A fitted model's guesses for materials that may not exist.

- CuZn(110) on fluorite-structured BaF2(110): ML-r²SCAN+rVV10 (remark: this method failed a lab check) separation work 0.4 J/m²
- Au(111) on Nb-terminated aluminium diboride-structured NbB2(0001): ML-r²SCAN+rVV10 (remark: this method failed a lab check) separation work 4.1 J/m²
- K(110) on B-terminated aluminium diboride-structured VB2(0001): ML-r²SCAN+rVV10 (remark: this method failed a lab check) separation work 1.8 J/m²
- Ta(110) on FeB-structured TiSi(110): ML-r²SCAN+rVV10 (remark: this method failed a lab check) separation work 3.8 J/m²
- La(111) on spinel-structured MgAl2O4(001): ML-r²SCAN+rVV10 (remark: this method failed a lab check) separation work 0.9 J/m²
- K(110) on O-ended PtCoO2(0001) (delafossite structure): ML-r²SCAN+rVV10 (remark: this method failed a lab check) separation work 2.1 J/m²
- Zr(0001) on Ga2O3(100) (β-gallia type): ML-r²SCAN+rVV10 (remark: this method failed a lab check) separation work 2.5 J/m²
- TiN(001) on Nb2O5(100) (B-type pentoxide structure): ML-r²SCAN+rVV10 (remark: this method failed a lab check) separation work 1.4 J/m²
- Pt(111) on α-MoB-structured WB(112): ML-r²SCAN+rVV10 (remark: this method failed a lab check) separation work 4.4 J/m²
- Li(110) on MnP-structured NiGe(210): ML-r²SCAN+rVV10 (remark: this method failed a lab check) separation work 2.2 J/m²
- Ni(001) on LaScO3(010) (orthorhombic perovskite structure): ML-r²SCAN+rVV10 (remark: this method failed a lab check) separation work 1.8 J/m²
- Cr(110) on SrO-ended SrTiO3(001) (cubic perovskite structure): ML-r²SCAN+rVV10 (remark: this method failed a lab check) separation work 1.0 J/m²